Values estimated by a neural network (not calculations).

1. trigonal ZnLi$_{2}$O$_{2}$ in P$\bar{3}$m1: ML-DFT-r2SCAN shear modulus 65 GPa